Surrogate-model predictions

Within ML-r2SCAN+rVV10, Fm-3m Ar(111)/Fm-3m K₂O(111) is found to have a separation work of 0.1 J/m².

Cmc2₁ Si₂N₂O(110)/I4₁/a CaMoO₄(101) was studied in ML-r2SCAN+rVV10, where its separation work equals 1.1 J/m².

Within ML-r2SCAN+rVV10, Cmce Ga(111)/P4₂/mnm MgF₂(100) (remark: this method failed a lab check: work of separation) is found to have a separation work of 0.3 J/m².

Within ML-r2SCAN+rVV10, Fm-3m LuS(100)/R-3m NaTmS₂(10-14) (remark: this method failed a lab check: work of separation) is found to have a separation work of 1 J/m².

Pm-3m ScRh₃(110)/R-3m NaHoS₂(10-14) was studied in ML-r2SCAN+rVV10 (remark: this method failed a lab check: work of separation), where its separation work equals 1.8 J/m².

Zr(0001) on O-ended PtCoO2(0001) (delafossite structure) was studied in ML-r2SCAN+rVV10 (remark: this method has passed no lab check, and failed one on pairs that react), where its ideal work of separation (W_sep) equals 5.9 J/m².

Pnnm PtGe₂(110)/Fm-3m CoSi₂(110) was studied in ML-r2SCAN+rVV10, where its separation work equals 2 J/m².

Fm-3m Co(111)/R-3m BaGeF₆(01-12) was studied in ML-r2SCAN+rVV10 (remark: this method failed a lab check: work of separation), where its separation work equals 0.5 J/m².